Ir6Sn8NiLa7 (I-4, tetragonal), (110)-oriented surface
functional: ML-DFT (r2SCAN)
fluorine adsorption energy calculated with the r²SCAN functional: -2.29 eV

Sc3LaNaO6 (P2/c, monoclinic), (111)-oriented surface
functional: ML-DFT (r2SCAN)
oxygen adsorption energy calculated with the r²SCAN functional: -2.64 eV

CoNiSeS3 (P2_1, monoclinic), (10-3)-oriented surface
functional: ML-RPBE
adsorption energy of atomic carbon at the GGA-RPBE level: 3.55 eV

Al6La3Ca (R-3m, rhombohedral), (0001)-oriented surface
functional: ML-RPBE
adsorption energy of atomic nitrogen at the GGA-RPBE level: -1.27 eV

Re6I13F (Cc, monoclinic), (010)-oriented surface
functional: an ML model of the study of adsorption in HSE06 (starting from r2SCAN+rVV10's structures)
HSE06 adsorption energy of S: 0.52 eV

NpAgKS3 (Cmcm, orthorhombic), (011)-oriented surface
functional: ML-RPBE
adsorption energy of atomic hydrogen at the GGA-RPBE level: 0.23 eV

Ga2Ge2PdF (P3212), (0001) surface
functional: an ML model of the study of adsorption in HSE06 (starting from r2SCAN's structures)
E_ads of CO (HSE06): -0.20 eV

La6Be2AgGeN3 (Cmcm), (001) surface
functional: ML-DFT (r2SCAN)
fluorine adsorption energy calculated with the r²SCAN functional: -3.11 eV

PGa17PdTe18 (Pmn2_1, orthorhombic), (010)-oriented surface
functional: an ML model of the study of adsorption in HSE06+D4 (starting from r2SCAN's structures)
energy of adsorption of hydrogen from D4-corrected HSE06: -0.11 eV

GaRu3Mn2 (Pm-3, cubic), (312)-oriented surface
functional: ML-RPBE
ΔE_ads(CO) at the RPBE level: -1.95 eV

Zn2HgTe3 (Cc, monoclinic), (010)-oriented surface
functional: an ML model of the study of adsorption in HSE06 (starting from r2SCAN's structures)
HSE06 adsorption energy of H: 1.35 eV

SnPt5Ge (P4/mmm, tetragonal), (212)-oriented surface
functional: an ML model of the study of adsorption in HSE06 (starting from r2SCAN's structures)
HSE06 adsorption energy of O: 1.28 eV

AgSn3Bi4Sb (R3m), (11-20) surface
functional: ML-RPBE
adsorption energy of atomic hydrogen at the GGA-RPBE level: 0.32 eV

NiRh2Si2 (P-3m1, trigonal), (0001)-oriented surface
functional: an ML model of the study of adsorption in HSE06 (starting from r2SCAN's structures)
HSE06 adsorption energy of H: -0.11 eV

In2HgTe4 (I-4, tetragonal), (110)-oriented surface
functional: an ML model of the study of adsorption in HSE06+D4 (starting from r2SCAN+rVV10's structures)
energy of adsorption of CO from the D4-corrected HSE06 hybrid functional: -0.29 eV

GaOs (Pm-3m, cubic), (100)-oriented surface
functional: ML-RPBE
adsorption energy of atomic chlorine at the GGA-RPBE level: -1.16 eV

Sc2CaSe4 (Pnma, orthorhombic), (001)-oriented surface
functional: an ML model of the study of adsorption in HSE06+D4 (starting from r2SCAN's structures)
energy of adsorption of carbon from D4-corrected HSE06: 4.59 eV

Al2BaSiO6 (C2/c, monoclinic), (110)-oriented surface
functional: an ML model of the study of adsorption in HSE06 (starting from r2SCAN's structures)
HSE06 adsorption energy of F: 0.60 eV

TiHfSbP (P-6m2, hexagonal), (20-21)-oriented surface
functional: ML-RPBE
adsorption energy of atomic oxygen at the GGA-RPBE level: -2.07 eV

Pd5HgSc8Se2 (P3m1, trigonal), (0001)-oriented surface
functional: ML-RPBE
adsorption energy of atomic hydrogen at the GGA-RPBE level: -0.53 eV

Pd4YGe2 (P4_2/mnm, tetragonal), (211)-oriented surface
functional: ML-RPBE
adsorption energy of atomic carbon at the GGA-RPBE level: 3.04 eV

Mg2MnRh3 (Cmmm), (120) surface
functional: an ML model of the study of adsorption in HSE06+D4 (starting from r2SCAN's structures)
energy of adsorption of H2O from the D4-corrected HSE06 hybrid functional: -0.77 eV

Mo4TcCu3Se9O8 (P-3, trigonal), (0001)-oriented surface
functional: ML-DFT (r2SCAN)
adsorption energy of H2O calculated with the r²SCAN functional: -0.49 eV

Sn3La4 (I-43d, cubic), (211)-oriented surface
functional: an ML model of the study of adsorption in HSE06+D4 (starting from r2SCAN's structures)
energy of adsorption of hydrogen from D4-corrected HSE06: -0.93 eV

Co3Ta2 (Cmcm, orthorhombic), (131)-oriented surface
functional: ML-RPBE
ΔE_ads(CO) at the RPBE level: -1.88 eV

Bi3SbSe4S2 (Pm, monoclinic), (011)-oriented surface
functional: ML-RPBE
adsorption energy of atomic hydrogen at the GGA-RPBE level: 0.58 eV

Cu5Si4Ir2Pt7 (R3c, rhombohedral), (11-23)-oriented surface
functional: ML-DFT (r2SCAN)
carbon adsorption energy calculated with the r²SCAN functional: 2.33 eV

ZrCo4Ni (F-43m), (100) surface
functional: ML-DFT (r2SCAN)
adsorption energy of H2O calculated with the r²SCAN functional: -0.86 eV

RuPd6Tc (C2/m, monoclinic), (001)-oriented surface
functional: ML-RPBE
adsorption energy of atomic nitrogen at the GGA-RPBE level: 0.29 eV

Mn5Al6 (Immm), (123) surface
functional: ML-RPBE
adsorption energy of atomic hydrogen at the GGA-RPBE level: -0.40 eV

RuW2B6 (Immm, orthorhombic), (101)-oriented surface
functional: ML-RPBE
adsorption energy of atomic hydrogen at the GGA-RPBE level: -0.52 eV

Sn3IrNb2 (P6_3/mmc, hexagonal), (10-10)-oriented surface
functional: ML-RPBE
ΔE_ads(CO) at the RPBE level: -1.78 eV